Approximate values from a learned model for real and hypothetical materials (not simulated directly)

We ran an ML model of a dielectric-dependent hybrid with spin–orbit coupling on the β-Al0.5In0.5GaO3/β-Al1.25In0.5Ga0.25O3 interface (substrate: β-Al1.25In0.25Ga0.5O3(010)) (remark: this method failed a lab check) and found that its valence band offset E_v(first layer) − E_v(second layer) is 0.37 eV.
When the SrZrO3/La0.5Bi0.5ScO3 interface (substrate: BiScO3(001)) is calculated with an ML model of a dielectric-dependent hybrid with spin–orbit coupling (remark: this method failed a lab check), the valence band offset E_v(first layer) − E_v(second layer) is -1.26 eV.
We ran an ML model of a dielectric-dependent hybrid with spin–orbit coupling on β-AlGaO3/β-Al1.5In0.5O3 on β-Al0.25Ga1.75O3(010) (remark: this method failed a lab check) and found that its valence band offset E_v(first layer) − E_v(second layer) is 0.24 eV.
We ran an ML model of a dielectric-dependent hybrid with spin–orbit coupling on the SrSn0.25Ti0.75O3/La0.5Bi0.5ScO3 interface (substrate: SrHfO3(001)) (remark: this method failed a lab check) and found that its valence band offset E_v(first layer) − E_v(second layer) is -0.47 eV.
When the β-Al0.25In0.5Ga1.25O3/β-Al0.75In0.25GaO3 interface (substrate: β-Al0.75Ga1.25O3(001)) is calculated with an ML model of a dielectric-dependent hybrid with spin–orbit coupling (remark: this method failed a lab check), the valence band offset E_v(first layer) − E_v(second layer) is 0.25 eV.
When the β-Al1.25In0.5Ga0.25O3/β-Al0.5Ga1.5O3 interface (substrate: β-AlGaO3(010)) is calculated with an ML model of a dielectric-dependent hybrid with spin–orbit coupling (remark: this method failed a lab check), the valence band offset E_v(first layer) − E_v(second layer) is -0.16 eV.
When the β-Al0.5In0.25Ga1.25O3/β-Al1.25Ga0.75O3 interface (substrate: β-AlIn0.25Ga0.75O3(001)) is calculated with an ML model of a dielectric-dependent hybrid with spin–orbit coupling (remark: this method failed a lab check), the valence band offset E_v(first layer) − E_v(second layer) is 0.27 eV.
When the KNb0.5Sb0.5O3/SrHfO3 interface (substrate: Ba0.5Sr0.5Zr0.25Sn0.75O3(001)) is calculated with an ML model of a dielectric-dependent hybrid with spin–orbit coupling (remark: this method failed a lab check), the valence band offset E_v(first layer) − E_v(second layer) is 0.23 eV.
When the β-In0.25Ga1.75O3/β-Al0.25In0.5Sc1.25O3 interface (substrate: β-Al0.25In0.25Ga1.5O3(010)) is calculated with an ML model of a dielectric-dependent hybrid with spin–orbit coupling (remark: this method failed a lab check), the valence band offset E_v(first layer) − E_v(second layer) is -0.10 eV.
When LaSc0.25Y0.75O3/KTaO3 on BiSc0.25In0.75O3(001) is calculated with an ML model of a dielectric-dependent hybrid with spin–orbit coupling (remark: this method failed a lab check), the valence band offset E_v(first layer) − E_v(second layer) is -0.14 eV.
We ran an ML model of a dielectric-dependent hybrid with spin–orbit coupling on the AgNbO3/Ba0.5Ca0.5ZrO3 interface (substrate: AgTaO3(001)) (remark: this method failed a lab check) and found that its valence band offset E_v(first layer) − E_v(second layer) is 1.17 eV.
When the Sr0.5Pb0.5Hf0.75Sn0.25O3/LaScO3 interface (substrate: PbSn0.5Ti0.5O3(001)) is calculated with an ML model of a dielectric-dependent hybrid with spin–orbit coupling (remark: this method failed a lab check), the valence band offset E_v(first layer) − E_v(second layer) is 0.68 eV.